Estimates, from a fitted model

compound | ML-estimated Young's modulus [GPa]
AlCo2Ge is 217
GaN₃Zr₄ is 275
InBe12 is 252
Co₂EuN₄Sr₄ is 83
Li₂Sr [Fd-3m, No. 227] is 11.0
AlFeSb is 132
Ta₀.₃₃Fe₀.₃₃₅Al₀.₃₀₈₂C₀.₀₂₆₈ is 265
Nb2ZrRh2Ga3 is 210
P₂Fe₀.₀₅Cd₀.₉₅O₆ is 90
Rh2Mn0.85Bi1.15 is 119
Hf₀.₄Nb₀.₆B₂ is 541
C₂TbW is 290
HfNb₂ [Fd-3m, No. 227] is 74
AlCu₂ is 137
Cs2Zn3O4 is 72
CInSTi₃ is 213
Nb4.35Co8.65 is 293
Ba₃SrRu₀.₄Ir₀.₆O₆ is 109
Ti0.79Al0.21N is 455
EuSn2 is 63
AlCaCu is 84
HfN₄Nb₄Y is 327
SiC₁.₀₁₇B₀.₀₁₄₂Al₀.₀₀₀₈ is 424
Cu0.8Au0.2Sn is 93
CdCuPSe₃ is 47.4
Lu₁₂Fe₄.₂Pb₀.₈ [I4/mmm, No. 139] is 82
Zr₀.₁₆₂Ti₀.₃₇₈Ta₀.₂₂Cr₀.₂₄C is 451
Ge0.4P0.6 is 84
CdCu₂La₂ is 49.9
TbSn1.11Ge0.89 is 105
Li₂.₉₆Cs₀.₀₄AlF₆ is 81
Er₄O₁₇Ru₄Yb₂ is 195